Machine-learning estimates for known or invented materials (not first-principles results).

Ge0.29Te0.27Sb0.24Se0.2 glass; ML-r2SCAN+rVV10 (remark: a learned potential made the glass); formation energy: 0.0 eV/atom
cubic AuZn (110) contact on AgSbS2 (001) (Pnma); ML-r2SCAN+rVV10 with HSE06 band edges (remark: this method failed a lab check); electron barrier: 0.6 eV
Ca2CdGeI5 [R3, rhombohedral]; ML-HSE06 hybrid DFT; electronic permittivity: 4.9
CaMn3–amorphous Al2O3 interface; ML-r2SCAN meta-GGA (remark: a learned potential made the glass; this method failed a lab check); effective work function: 3.3 eV
Pb3ZrO5(112) slab [I4mm, tetragonal]; ML-r2SCAN meta-GGA; ionization potential: 4.9 eV
Nb2Ru8Ga [C2/m, monoclinic]; ML-r2SCAN meta-GGA; plasma frequency: 3.3 eV
SrGe2O5 [Pbam, orthorhombic]; ML-r2SCAN+rVV10; formation energy: -2.3 eV/atom
CaAl2SiS6 [P1, triclinic]; ML-r2SCAN meta-GGA; formation energy: -1.3 eV/atom